{"compound": "Re2AlGe2", "space_group": "Cmce", "method": "ML-r²SCAN", "E(lowest non-FM order) − E(FM) [meV per magnetic atom]": -1}
{"compound": "GaIr6AlB", "space_group": "R-3m", "method": "ML-r²SCAN", "E(lowest non-FM order) − E(FM) [meV per magnetic atom]": 1}
{"compound": "CaMo2O5", "space_group": "P3m1", "method": "ML-r²SCAN", "E(lowest non-FM order) − E(FM) [meV per magnetic atom]": -21}
{"compound": "MgRuGe4", "space_group": "I4/mcm", "method": "ML-r²SCAN", "E(lowest non-FM order) − E(FM) [meV per magnetic atom]": -3}
{"compound": "TcIn₃₂As₇Ir₂₄", "space_group": "P1, triclinic", "method": "ML-r²SCAN+rVV10", "E(lowest non-FM order) − E(FM) [meV per magnetic atom]": -1}
{"compound": "calcium iron nickel carbide Ca₄FeNi₂C₅", "space_group": "I-4, tetragonal", "method": "ML-r²SCAN+rVV10", "E(lowest non-FM order) − E(FM) [meV per magnetic atom]": -7}
{"compound": "lanthanum cobalt carbide La₂CoC", "space_group": "Immm, orthorhombic", "method": "ML-r²SCAN+rVV10", "E(lowest non-FM order) − E(FM) [meV per magnetic atom]": -20}
{"compound": "bismuth magnesium manganese oxide BiMgMn₂O₆", "space_group": "C2/m, monoclinic", "method": "ML-r²SCAN", "E(lowest non-FM order) − E(FM) [meV per magnetic atom]": -11}